| formula | space group | method | universal elastic anisotropy index |
|---|---|---|---|
| NiGePO6 | P-31c, trigonal | ML-r²SCAN+U | 0.5 |
| IrPt7 | Fm-3m, cubic | ML-r2SCAN meta-GGA | 0.27 |
| GdLa2As3 | P-3m1, trigonal | ML-r2SCAN meta-GGA | 0.7 |
| TmRuAl3 | Pm-3m | ML-r2SCAN meta-GGA | 0.5 |
| SnFeAsO6 | P-31c, trigonal | ML-r²SCAN+U | 0.19 |
| Sc3VMn8 | P1 | ML-r2SCAN meta-GGA | 0.08 |
| Au3Pd4W | I4/mmm, tetragonal | ML-r2SCAN meta-GGA | 0.6 |
| VCoAl | Cmcm | ML-r2SCAN meta-GGA | 0.4 |
| Sn5O4 | P4/mmm, tetragonal | ML-r²SCAN+rVV10 | 6 |
| Ti4Hg3SrO12 | C2/m, monoclinic | ML-r2SCAN meta-GGA | 0.3 |
| YMg2Sc2 | I4/mmm, tetragonal | ML-r2SCAN meta-GGA | 3 |
| FePd6In2 | Fmmm | ML-r2SCAN meta-GGA | 1.9 |
| PbNi4O8 | C2/m | ML-r²SCAN+U | 2.5 |
| SnGe13Te2S15 | P21/c | ML-r²SCAN+rVV10 | 2.4 |
| ScPtSi3 | Cmmm | ML-r2SCAN meta-GGA | 0.26 |
| RuTaLaP2 | I-4m2, tetragonal | ML-r2SCAN meta-GGA | 1.8 |